ML-r²SCAN gives a (012)-oriented Ni$_{3}$K$_{2}$S$_{4}$ surface (space group Fddd) an E$_{vac}$ − E$_{VBM}$ of 3.88 eV.
ML-r²SCAN predicts that a (001)-oriented NaCs$_{3}$Ge$_{2}$As$_{2}$ surface (space group Pnma) has an E$_{vac}$ − E$_{VBM}$ of 2.06 eV.
ML-r2SCAN+rVV10 predicts that a (11-20)-oriented Al$_{4}$ZnSb$_{4}$S surface (space group R3m) has an E$_{vac}$ − E$_{VBM}$ of 5.13 eV.
ML-r2SCAN+rVV10 gives a (100)-oriented Sr$_{3}$B$_{2}$S$_{6}$ surface (space group C2/c) an E$_{vac}$ − E$_{VBM}$ of 4.94 eV.
ML-r²SCAN gives a (21-1)-oriented Ta$_{2}$SnO$_{6}$ surface (space group P2$_{1}$/m) an E$_{vac}$ − E$_{VBM}$ of 6.32 eV.
ML-r2SCAN+rVV10 predicts that a (110)-oriented CdGeP$_{2}$ surface (space group I-42d) has an E$_{vac}$ − E$_{VBM}$ of 5.58 eV.
ML-r2SCAN+rVV10 predicts that the (010) surface of Ga4Te3 (space group Pnnm) has an E$_{vac}$ − E$_{VBM}$ of 4.76 eV.
ML-r²SCAN gives the (01-11) surface of RbK3Te2 (space group P-3m1) an E$_{vac}$ − E$_{VBM}$ of 3.47 eV.
ML-r²SCAN gives a (123)-oriented NiGa$_{2}$SrO$_{5}$ surface (space group Immm) an E$_{vac}$ − E$_{VBM}$ of 5.45 eV.
ML-r2SCAN+rVV10 predicts that a (101)-oriented Mo$_{7}$Ga$_{7}$Y$_{7}$Se$_{34}$ surface (space group P-1) has an E$_{vac}$ − E$_{VBM}$ of 5.10 eV.
ML-r²SCAN gives a (111)-oriented Bi$_{2}$O$_{2}$ICl$_{2}$ surface (space group P-1) an E$_{vac}$ − E$_{VBM}$ of 6.41 eV.
ML-r²SCAN predicts that a (001)-oriented GaHgCsTe$_{3}$ surface (space group C2/c) has an E$_{vac}$ − E$_{VBM}$ of 4.47 eV.
ML-r²SCAN predicts that a (001)-oriented In$_{9}$Al$_{7}$ScN$_{17}$ surface (space group Cmcm) has an E$_{vac}$ − E$_{VBM}$ of 5.05 eV.
ML-r2SCAN+rVV10 gives a (10-11)-oriented Ga$_{2}$Tl$_{2}$ZnP$_{4}$Se surface (space group R3m) an E$_{vac}$ − E$_{VBM}$ of 5.11 eV.
ML-r²SCAN predicts that the (101) surface of SiNiO3 (space group Imma) has an E$_{vac}$ − E$_{VBM}$ of 5.88 eV.
ML-r²SCAN predicts that a (10-1)-oriented InTbSiO$_{5}$ surface (space group P2$_{1}$/c) (remark: 4f levels left out) has an E$_{vac}$ − E$_{VBM}$ of 6.66 eV.